ML estimates for real and hypothetical materials

[ML-r2SCAN+rVV10] amorphous Ta18.3B6.1Al4.5Ti3.2O67.9 (remark: a learned potential made the glass): Young's modulus = 86 GPa
[ML-r2SCAN+rVV10] amorphous Si20.9Zn14.1Ge3O62 (remark: a learned potential made the glass): Young's modulus = 66 GPa
[ML-r2SCAN+rVV10] amorphous Mg37.5Lu10O52.5 (remark: a learned potential made the glass): Young's modulus = 123 GPa
[ML-r2SCAN+rVV10] amorphous YH (atomic ratio Y:H = 88:12, 2.137 g/cm3) (remark: a learned potential made the glass): Young's modulus = 44 GPa
[ML-r2SCAN meta-GGA] amorphous CoMgSi (atomic ratio Co:Mg:Si = 41:9:50) (remark: a learned potential made the glass; the modulus is about 15% above a fully relaxed glass's): Young's modulus = 165 GPa
[ML-r2SCAN+rVV10] amorphous GeTeSe (atomic ratio Ge:Te:Se = 29:48:23) (remark: a learned potential made the glass): Young's modulus = 19 GPa
[ML-r2SCAN+rVV10] amorphous Te23.6Pb8.7Si4O63.8 (remark: a learned potential made the glass): Young's modulus = 38 GPa
[ML-r2SCAN+rVV10] amorphous In29.9Sn6.1Si2.3O61.7 (remark: a learned potential made the glass): Young's modulus = 108 GPa
[ML-r2SCAN+rVV10] amorphous Zr24.9La6.8Nb2.4O65.9 (remark: a learned potential made the glass): Young's modulus = 121 GPa
[ML-r2SCAN+rVV10] amorphous Sn19.8Zn14.1Ge4.2O62 (remark: a learned potential made the glass): Young's modulus = 112 GPa
[ML-r2SCAN+rVV10] amorphous B23Te7.4Si6.7O62.8 (remark: a learned potential made the glass): Young's modulus = 39 GPa
[ML-r2SCAN meta-GGA] amorphous Cu38Zr26B36 (remark: a learned potential made the glass; the modulus is about 15% above a fully relaxed glass's): Young's modulus = 148 GPa
[ML-r2SCAN+rVV10] amorphous Ti13.3Zr12.2Sc9.4O65.1 (remark: a learned potential made the glass): Young's modulus = 133 GPa
[ML-r2SCAN+rVV10] amorphous Si22Zr11.3O66.7 (remark: a learned potential made the glass): Young's modulus = 73 GPa
[ML-r2SCAN+rVV10] amorphous Hf35.9Al2.7O32.5N28.9 (remark: a learned potential made the glass): Young's modulus = 167 GPa
[ML-r2SCAN+rVV10] amorphous Ti15.8La13.6Al7.4O63.2 (remark: a learned potential made the glass): Young's modulus = 101 GPa
[ML-r2SCAN+rVV10] amorphous GeSiAsSe (atomic ratio Ge:Si:As:Se = 17:12:34:37) (remark: a learned potential made the glass): Young's modulus = 24 GPa
[ML-r2SCAN meta-GGA] HfAlP glass (atomic ratio Hf:Al:P = 55:11:34) (remark: a learned potential made the glass; the modulus is about 15% above a fully relaxed glass's): Young's modulus = 148 GPa
[ML-r2SCAN+rVV10] amorphous GeAsTe (atomic ratio Ge:As:Te = 24:54:22) (remark: a learned potential made the glass): Young's modulus = 31 GPa
[ML-r2SCAN+rVV10] amorphous GeSiS (atomic ratio Ge:Si:S = 33:17:50) (remark: a learned potential made the glass): Young's modulus = 27 GPa
[ML-r2SCAN meta-GGA] WZrMoB glass (atomic ratio W:Zr:Mo:B = 30:26:12:32) (remark: a learned potential made the glass; the modulus is about 15% above a fully relaxed glass's): Young's modulus = 200 GPa
[ML-r2SCAN meta-GGA] amorphous W62N24Co14 (remark: a learned potential made the glass; the modulus is about 15% above a fully relaxed glass's): Young's modulus = 224 GPa
[ML-r2SCAN+rVV10] amorphous TiSeS (atomic ratio Ti:Se:S = 36:21:43) (remark: a learned potential made the glass): Young's modulus = 56 GPa
[ML-r2SCAN+rVV10] amorphous Zr43Sc41Mg16 oxide (remark: a learned potential made the glass): Young's modulus = 138 GPa